Estimated by a model fitted to DFT

- cubic Ta(100) covered by cubic LuS(100): estimated r2SCAN+rVV10 work of separation 2.11 J/m²
- tetragonal TaRu(101) covered by hexagonal Be(10-10): estimated r2SCAN+rVV10 work of separation 4.81 J/m²
- cubic Ta(100) covered by trigonal PdTe2(0001): estimated r2SCAN+rVV10 work of separation 2.86 J/m²
- cubic Co3O4(110) covered by cubic Pd(110): estimated r2SCAN+rVV10 (remark: this method failed a lab check: work of separation) work of separation 2.16 J/m²